Sr<sub>3</sub>AsP<sub>2</sub> (space group P-62m, No. 189) by ML-HSE -> estimated energy band gap 1.0 eV